Estimated by a model fitted to DFT

Calculations on Mg3NF3(100) deposited on ZnAl2Te4(100) with ML-r²SCAN+rVV10 yield an ideal work of separation (W_sep) of 0.23 J m-2. Calculations on SnO2(110) deposited on ScAuSn(100) with ML-r²SCAN+rVV10 yield an ideal work of separation (W_sep) of 1.88 J m-2. Calculations on Nb3Ge(111) deposited on YGa2(11-20) with ML-r²SCAN+rVV10 yield an ideal work of separation (W_sep) of 3.29 J m-2. Calculations on Fe3Al2Si3(001) deposited on Th2N2Te(101) with ML-r²SCAN+rVV10 yield an ideal work of separation (W_sep) of 2.29 J m-2. Calculations on P21 Te2O5(100) on Pnma GeSe(100) with ML-r²SCAN+rVV10 yield an ideal work of separation (W_sep) of 1.3 J m-2. With ML-r²SCAN+rVV10, we obtain for TlCl(110) deposited on NbRuSb(110) an ideal work of separation (W_sep) of 1.09 J m-2. Calculations on the La(001)/NbC(110) interface with ML-r²SCAN+rVV10 (remark: this method has passed no lab check, and failed one on pairs that react) yield a separation work of 3.51 J m-2. With ML-r²SCAN+rVV10, we obtain for HfN(100) deposited on WP2(010) an ideal work of separation (W_sep) of 2.06 J m-2. With ML-r²SCAN+rVV10, we obtain for WN(0001) deposited on SrTe(100) (remark: this method failed a lab check: work of separation) an ideal work of separation (W_sep) of 1.66 J m-2. Calculations on P6/mmm CoSn(20-21) on Fm-3m BaTe(100) with ML-r²SCAN+rVV10 (remark: this method failed a lab check: work of separation) yield an ideal work of separation (W_sep) of 0.71 J m-2. Calculations on Fm-3m HfC(100) on Fm-3m Ca(111) with ML-r²SCAN+rVV10 yield an ideal work of separation (W_sep) of 1.73 J m-2. With ML-r²SCAN+rVV10, we obtain for Cu2GeTe3(010) deposited on SrAgP(10-14) (remark: this method failed a lab check: work of separation) an ideal work of separation (W_sep) of 1.25 J m-2.